# Learned estimates of DFT results for known or invented materials

At the ML-r2SCAN+rVV10 level, amorphous 43.9Ta2O5·40.3PbO·15.8GeO2 (remark: a learned potential made the glass) shows a formation energy of -2.59 eV/atom.
According to ML-r2SCAN+rVV10, amorphous 53Al2O3·47Sc2O3 (remark: a learned potential made the glass) has a formation energy of -3.50 eV/atom.
According to ML-r2SCAN+rVV10, amorphous Bi38Al4Te49S9 (remark: a learned potential made the glass) has a formation energy of -0.17 eV/atom.
According to ML-r2SCAN+rVV10, amorphous Al88In10Si2 oxide (remark: a learned potential made the glass) has a formation energy of -3.04 eV/atom.
At the ML-r2SCAN+rVV10 level, amorphous Bi61Cu24Hf15 oxide (remark: a learned potential made the glass) shows a formation energy of -1.70 eV/atom.
According to ML-r2SCAN+rVV10, amorphous Zr94Y6 (mass density 2.592 g cm⁻³) (remark: a learned potential made the glass) has a formation energy of 0.24 eV/atom.
According to ML-r2SCAN+rVV10, amorphous Si59Al31La10 oxynitride with 27% N (remark: a learned potential made the glass) has a formation energy of -2.56 eV/atom.
At the ML-r2SCAN+rVV10 level, amorphous B63H37 (mass density 1.901 g cm⁻³) (remark: a learned potential made the glass) shows a formation energy of 0.10 eV/atom.
At the ML-r2SCAN+rVV10 level, amorphous Hf0.9Al0.1O1.016N0.623 (remark: a learned potential made the glass) shows a formation energy of -2.89 eV/atom.
According to ML-r2SCAN+rVV10, amorphous 57.4Al2O3·27.8Y2O3·14.8ZrO2 (remark: a learned potential made the glass) has a formation energy of -3.46 eV/atom.
According to ML-DFT (r2SCAN), amorphous Fe45Co30Si3P22 (remark: a learned potential made the glass) has a formation energy of -0.16 eV/atom.
According to ML-DFT (r2SCAN), amorphous Co68Hf10B11P11 (remark: a learned potential made the glass) has a formation energy of -0.17 eV/atom.
According to ML-r2SCAN+rVV10, amorphous 41.1La2O3·20.2Nb2O5·24.2SiO2·14.5WO3 (remark: a learned potential made the glass) has a formation energy of -3.32 eV/atom.
According to ML-r2SCAN+rVV10, amorphous Hf0.67Mg0.33O1.194N0.317 (remark: a learned potential made the glass) has a formation energy of -3.07 eV/atom.
At the ML-DFT (r2SCAN) level, amorphous Fe76Co18W6 (remark: a learned potential made the glass) shows a formation energy of 0.15 eV/atom.
At the ML-r2SCAN+rVV10 level, amorphous 46.9Y2O3·30.1La2O3·23HfO2 (remark: a learned potential made the glass) shows a formation energy of -3.77 eV/atom.
At the ML-r2SCAN+rVV10 level, amorphous 77.5HfO2·17.8ZrO2·4.7La2O3 (remark: a learned potential made the glass) shows a formation energy of -3.74 eV/atom.
According to ML-r2SCAN+rVV10, amorphous Si0.79Ti0.21O0.724N0.85 (remark: a learned potential made the glass) has a formation energy of -1.94 eV/atom.
At the ML-r2SCAN+rVV10 level, amorphous Si25As14Sb9Se52 (remark: a learned potential made the glass) shows a formation energy of -0.25 eV/atom.
According to ML-r2SCAN+rVV10, amorphous Co60Mg18La19K3 oxide (remark: a learned potential made the glass) has a formation energy of -2.34 eV/atom.
According to ML-DFT (r2SCAN), amorphous Ti13Fe12B14P61 (remark: a learned potential made the glass) has a formation energy of -0.33 eV/atom.
According to ML-r2SCAN+rVV10, amorphous 69.9CaO·22.6SiO2·7.5Ga2O3 (remark: a learned potential made the glass) has a formation energy of -3.06 eV/atom.
According to ML-r2SCAN+rVV10, amorphous Ge0.9La0.07B0.03O1.567N0.255 (remark: a learned potential made the glass) has a formation energy of -1.66 eV/atom.
According to ML-r2SCAN+rVV10, amorphous Bi40Ti38Mo22 oxide (remark: a learned potential made the glass) has a formation energy of -2.39 eV/atom.